Values estimated by a neural network for materials that may not exist.

Pa-3 CuS2(100) on P63/mmc InSe(0001); ML-r2SCAN+rVV10 with HSE06 band edges (remark: this method failed a lab check); electron injection barrier: 0.53 eV
tetragonal YSi<sub>2</sub>(001)/BeS(110) Schottky contact; ML-r2SCAN+rVV10 with HSE06 band edges (remark: this method failed a lab check); electron injection barrier: 1.63 eV
Ni<sub>3</sub>Se<sub>2</sub>(01-12)/InF<sub>3</sub>(0001) Schottky contact; ML-r2SCAN+rVV10 with HSE06 band edges (remark: this method failed a lab check); electron injection barrier: 1.36 eV
Mo<sub>2</sub>C(111)/AgCd<sub>2</sub>GaS<sub>4</sub>(100) Schottky contact, coincidence cell 2; ML-r2SCAN+rVV10 with HSE06 band edges (remark: this method failed a lab check); electron injection barrier: 0.42 eV
Mg(10-11)/Ca<sub>2</sub>SnO<sub>4</sub>(010) Schottky contact; ML-r2SCAN+rVV10 with HSE06 band edges (remark: this method failed a lab check); electron injection barrier: 0.40 eV
Ta<sub>2</sub>C(0001)/VFeSb(110) Schottky contact; ML-r2SCAN+rVV10 with HSE06 band edges (remark: this method failed a lab check); electron injection barrier: 0.60 eV
K(110)/GdGaO<sub>3</sub>(001) Schottky contact; ML-r2SCAN+rVV10 with HSE06 band edges (remark: this method failed a lab check; 4f levels left out); electron injection barrier: 1.72 eV
TiSi<sub>2</sub>(010) (Cmcm)/YAlO<sub>3</sub>(100) Schottky contact; ML-r2SCAN+rVV10 with HSE06 band edges (remark: this method failed a lab check); electron injection barrier: 2.64 eV
Cmcm TiSi2(001) on Fm-3m MgO(100); ML-r2SCAN+rVV10 with HSE06 band edges (remark: this method failed a lab check); electron injection barrier: 3.29 eV
Cr<sub>3</sub>C<sub>2</sub>(100)/CaMg<sub>2</sub>Sb<sub>2</sub>(0001) Schottky contact; ML-r2SCAN+rVV10 with HSE06 band edges (remark: this method failed a lab check); electron injection barrier: 0.39 eV
NiSi<sub>2</sub>(110)/HfSiO<sub>4</sub>(110) Schottky contact; ML-r2SCAN+rVV10 with HSE06 band edges (remark: this method failed a lab check); electron injection barrier: 2.23 eV
ScRh<sub>3</sub>(100)/SmSF(001) Schottky contact; ML-r2SCAN+rVV10 with HSE06 band edges (remark: this method failed a lab check; 4f levels left out); electron injection barrier: -0.15 eV
Li(110)/KDyS<sub>2</sub>(10-11) Schottky contact; ML-r2SCAN+rVV10 with HSE06 band edges (remark: this method failed a lab check; 4f levels left out); electron injection barrier: 0.16 eV
Pd<sub>7</sub>Se<sub>2</sub>(001)/trigonal La<sub>2</sub>O<sub>3</sub>(01-11) Schottky contact; ML-r2SCAN+rVV10 with HSE06 band edges (remark: this method failed a lab check); electron injection barrier: 2.82 eV
TiAl<sub>3</sub>(001)/VS<sub>4</sub>(11-1) Schottky contact; ML-r2SCAN+rVV10 with HSE06 band edges (remark: this method failed a lab check); electron injection barrier: 1.02 eV
Cu(100)/Cu<sub>2</sub>ZnSiTe<sub>4</sub>(001) Schottky contact; ML-r2SCAN+rVV10 with HSE06 band edges (remark: this method failed a lab check); electron injection barrier: 0.38 eV